A fitted model's guesses

CaCuScO2Se (No. 63) was studied in ML-r²SCAN, where its mean electron mass equals 1.23 electron masses.
amorphous Ge21Si6Zn51Se22 was studied in ML-r2SCAN+rVV10 (remark: a learned potential made the glass), where its formation energy equals -0.13 eV/atom.